Approximate values: calculated results with some random noise added.

Density functional theory with approximate r²SCAN+rVV10 with HSE06 band edges puts the p-type Schottky barrier height for Pm-3m YbHg(111) on P-3m1 BaMg2P2(0001) (remark: this method failed a lab check: a barrier's change between two metals on one substrate) at about 1.3 eV.
Here the p-type Schottky barrier height for PbSe(100) contacted by Y₂BiO₂(001) (remark: this method failed a lab check: a barrier's change between two metals on one substrate) is given by approximate r²SCAN+rVV10 with HSE06 band edges as about 0.27 eV.
With approximate r²SCAN+rVV10 with HSE06 band edges, the p-type Schottky barrier height for Fm-3m TaN(100) on F-43m BN(110) (remark: this method failed a lab check: a barrier's change between two metals on one substrate) is about 2.5 eV.
The value we adopt for the approximate r²SCAN+rVV10 with HSE06 band edges p-type Schottky barrier height of monolayer PtTe2 on Pt(111) (remark: this method failed a lab check: a barrier's change between two contacts, against spectra) is about 0.16 eV.
Note on Ga₂AsSb(001) contacted by Ga (remark: this method failed a lab check: a barrier's change between two contacts on one III–V crystal; this method failed a lab check: a barrier's change between two nitrides or other such compounds on Si or Ge): p-type Schottky barrier height with approximate r²SCAN with HSE06 band edges is about -0.14 eV.
Modelling the interface between Sr and a-Al₂O₃ (remark: a learned potential made the glass; doubtful) with approximate r²SCAN with HSE06 band edges, one finds that the p-type Schottky barrier height is 4.8 eV.
